ML estimates for known or invented materials (not calculations):

With ML-r2SCAN, we obtain for amorphous Na34S39Se27 (remark: a learned potential made the glass) a low-frequency dielectric constant of 9.4.
With ML-r2SCAN, we obtain for amorphous 65.3La2O3–34.7TiO2 (mol%) (remark: a learned potential made the glass) a low-frequency dielectric constant of 25.3.
With ML-r2SCAN, we obtain for amorphous 45.6WO3–37.4SnO2–17Nb2O5 (mol%) (remark: a learned potential made the glass) a low-frequency dielectric constant of 12.9.
Calculations on amorphous 69.5In2O3–16.9GeO2–13.6SiO2 (mol%) with ML-r2SCAN (remark: a learned potential made the glass) yield a low-frequency dielectric constant of 14.5.
Calculations on amorphous 38.2Ta2O5–24.4K2O–37.4SrO (mol%) with ML-r2SCAN (remark: a learned potential made the glass) yield a low-frequency dielectric constant of 12.2.
Calculations on amorphous Al72Hf28 oxynitride with 11% N with ML-r2SCAN (remark: a learned potential made the glass) yield a low-frequency dielectric constant of 12.0.
With ML-r2SCAN, we obtain for amorphous 44.8TiO2–21.2La2O3–18.2SiO2–15.8HfO2 (mol%) (remark: a learned potential made the glass) a low-frequency dielectric constant of 20.5.
Calculations on amorphous Zr65Al35 oxynitride with 37% N with ML-r2SCAN (remark: a learned potential made the glass) yield a low-frequency dielectric constant of 21.8.
Calculations on amorphous Si0.71W0.29O1.554N0.491 with ML-r2SCAN (remark: a learned potential made the glass) yield a low-frequency dielectric constant of 6.83.
Calculations on amorphous Ge38Sb22Se40 with ML-r2SCAN (remark: a learned potential made the glass) yield a low-frequency dielectric constant of 24.5.
Calculations on amorphous Sn62Zr22Hf13In3 oxide with ML-r2SCAN (remark: a learned potential made the glass) yield a low-frequency dielectric constant of 16.6.
Calculations on amorphous Si30H39B23N8 (2.011 g/cm3) with ML-r2SCAN (remark: a learned potential made the glass) yield a low-frequency dielectric constant of 10.6.